Learned estimates of DFT results for materials that may not exist (not first-principles results).

Calculations on orthorhombic Co4IrPd4(011) (Cmcm, orthorhombic) with ML-r²SCAN yield a surface energy of 1.87 J/m2.
With ML-r2SCAN+rVV10 with HSE06 band edges, we obtain for Rh(001) bonded to LaAlO3(10−14) an electron barrier of 2.05 eV.
Calculations on Pd(001) bonded to Li2CO3(001) with ML-r2SCAN+rVV10 with HSE06 band edges yield an electron barrier of 4.31 eV.
Calculations on In0.375Ga0.625As/Al0.875Ga0.125As on AlP0.375Sb0.625(001) with ML-HSE06 with spin–orbit coupling (remark: this method failed a lab check) yield an electron barrier from the first layer into the second of 0.64 eV.
Calculations on orthorhombic C7H4EuO5P (Pna21, orthorhombic) with ML-HSE06 yield a predicted band gap of 2.04 eV.
Calculations on trigonal GeO2(10-11) on a cubic SrCl2(111) substrate with ML-r2SCAN+rVV10 with HSE06 band edges yield a valence offset (film less substrate) of -1.17 eV.
Calculations on monolayer GaTe on Pb(100) with ML-r2SCAN+rVV10 yield a unrelaxed work of separation of 0.28 J/m².
Calculations on the Br_i defect in trigonal RbBiSnBr6 (P312, trigonal) with ML-r2SCAN+rVV10 with HSE06 band edges (remark: further charges may be stable) yield a transition level above valence band (0/-1) of 1.05 eV.
Calculations on the Zn–Al antisite pair in rhombohedral ZnAlAsSe (R3m, rhombohedral) (charge: 0) with ML-r2SCAN+rVV10 yield an energy to exchange two nearby atoms of 0.81 eV.
Calculations on the neutral Vac_B defect in tetragonal Mg2Co5GaB2 (P4/mbm, tetragonal) (μ_B at the B-rich limit) with ML-r²SCAN yield a formation energy of 2.06 eV.
Calculations on amorphous Sn55Ga29Zn16 oxide with ML-r2SCAN+rVV10 (remark: a learned potential made the glass) yield a Young's modulus of 125 GPa.
Calculations on orthorhombic Ga6SbIO14F2 (Imm2, orthorhombic) with ML-r²SCAN yield a static dielectric constant of 14.4.
Calculations on orthorhombic Ge2(CN2)N2 (Aea2, orthorhombic) with ML-r²SCAN (remark: without LO-TO splitting) yield a highest zone-center phonon of 2340 cm-1.
With ML-r2SCAN+rVV10, we obtain for tetragonal KAl6O2N5 (P-4m2, tetragonal) a bulk modulus of 149 GPa.
Calculations on tetragonal (H5S2)2(MoS4) (P-421c, tetragonal) with ML-r2SCAN+rVV10 yield a hole mass of 5.6 m_e.
With ML-r²SCAN, we obtain for monoclinic Cd2As3I (C2/c, monoclinic) a static dielectric constant of 16.6.
Calculations on trigonal MgInMoF6 (P-31c, trigonal) with ML-r2SCAN+U and HSE06 yield an electronic permittivity of 2.47.
With ML-r2SCAN+rVV10, we obtain for C16H15 (P-1) a bulk modulus of 11.4 GPa.
With ML-r²SCAN, we obtain for monoclinic Na2MgSc4Si8O24 (C2/m, monoclinic) an electron effective mass of 6.0 m_e.
With ML-r²SCAN, we obtain for hexagonal ordered Hf2.25Zr0.75TiN5 (P63/mmc, hexagonal) a predicted band gap of 0.00 eV.
With ML-RPBE, we obtain for orthorhombic HoRhZn2(110) (Cmcm, orthorhombic) an adsorption energy of H by RPBE of -0.28 eV.
Calculations on the In0.25Ga0.75As0.5625P0.4375–Al0.875Ga0.125As heterointerface, coherently strained to (110)-oriented Ge with ML-HSE06 with spin–orbit coupling (remark: this method failed a lab check) yield an electron barrier from the first layer into the second of 0.14 eV.
With ML-DD-r2SCANH with spin-orbit coupling, we obtain for CdAl2O4 (Pnma) a predicted band gap of 5.74 eV.
Calculations on triclinic C15H11PdO2V (P-1, triclinic) with ML-r2SCAN+rVV10 yield a hole mass of 12.3 m_e.